# Approximate values from a learned model for possibly hypothetical materials

ML-r²SCAN predicts that Na4BaP6O18 (P31c) has a density-of-states mass of conduction electrons of 0.55 m_e.

ML-r²SCAN predicts that AgPdO5P (P-1) has a predicted direct band gap of 0.26 eV.

ML-r2SCAN+rVV10 gives Al2AuAgS4 (I-42m) a DFT+SOC formation energy of -0.78 eV atom⁻¹.

ML-r²SCAN gives MgHo6Ge2Se14 (P3) an average volume per atom of 24.0 Å^3/atom.

ML-r²SCAN gives TlCuAs (P4/nmm) a ρ of 8.48 g/cm3.

ML-r2SCAN+rVV10 and r2SCAN gives BeZnSrN2 (R-3m) a highest polar LO phonon frequency of 1114 cm-1.

ML-r²SCAN gives Tl6TiTeO2F10 (P2_1/c) an average volume per atom of 19.1 Å^3/atom.

ML-r²SCAN gives Zn2Se3O8 (P-1) a stiffness coefficient c12 of 29 GPa.

ML-r²SCAN predicts that Rh5NiY6 (Cmmm) has an ε″ (interband, 1 eV) of 30.6.

ML-r²SCAN gives CuMg3Y4 (P4/mmm) a ρ of 3.94 g/cm3.

ML-r²SCAN gives Ca3MgSb2AuIn2 (Cm) a maximum Drude plasma frequency of 3.26 eV.

ML-r2SCAN shifted to the HSE06 gap gives CaW2O7 (P21) a static refractive index n(0) of 1.97.

ML-r²SCAN predicts that SrIn2S4 (Fddd) has an electron polaron binding energy E_p of 33 meV.

ML-r2SCAN+rVV10 predicts that Sc2S3 (Cm) has a CB1–CB2 separation of 0.43 eV.

ML-r²SCAN gives Zr6OTa2 (Pnnm) an unscreened intraband plasma energy of 2.26 eV.

ML-r²SCAN gives Zr3Ni2In3 (P-62m) a lowest unscreened intraband plasma energy over electric-field directions of 2.33 eV.